Machine-learning estimates, not calculations

{"formula": "4H-SiC", "case": "S_C-Sr_Si pair", "xc": "estimated HSE06", "charge-conserving binding energy for S_C(+2) + Sr_Si(-2) → S_C–Sr_Si(0) [eV]": 2.51}
{"formula": "crystalline InGaZnO4, with Ga and Zn ordered in rows", "case": "single Ta atom replacing Zn with a single Te atom replacing O as its nearest neighbour", "xc": "ML-estimated HSE06", "binding energy (positive if they attract) (Ta_Zn(+3) + Te_O(+2) → Ta_Zn–Te_O(+5)) [eV]": -1.15}
{"formula": "zircon-type ZrSiO4", "case": "nearest-neighbour pair of In occupying one Si site and Ge on the Zr sublattice", "xc": "ML-predicted HSE06", "binding energy (positive if they attract) (Ge_Zr(0) + In_Si(-1) → Ge_Zr–In_Si(-1)) [eV]": 0.47}
{"formula": "silicon", "case": "N_Si-Co_i complex", "xc": "estimated HSE06", "binding energy, neutral complex from neutral partners [eV]": 1.74}